Machine-learning estimates, not calculations

| Crystal | Functional | Remark | Work of separation [J/m²] |
|---|---|---|---|
| HoHg(110) grown on InGaN2(010) [wurtzite (10-10)] | ML-r2SCAN+rVV10 | this method failed a lab check: work of separation | 2.8 |
| FeRh(100) grown on InAs(100) | ML-r2SCAN+rVV10 | this method failed a lab check: work of separation | 2.4 |
| SnO(001) grown on Si3Ge(110) [diamond structure (100)] | ML-r2SCAN+rVV10 | - | 1 |
| Ar(100) grown on InSe(0001) [P63/mmc] | ML-r2SCAN+rVV10 | - | 0.1 |
| CuScS2(11-20) grown on HfSe3(001) | ML-r2SCAN+rVV10 | - | 0.3 |
| AlAs(111)A grown on MgBr2(0001) | ML-r2SCAN+rVV10 | - | 0.3 |
| ZnCl2(100) grown on cubic ZrO2(111) | ML-r2SCAN+rVV10 | - | 0.9 |
| P63/mmc Tl(0001) on R-3m NaInSe2(10-14) | ML-r2SCAN+rVV10 | this method failed a lab check: work of separation | 0.5 |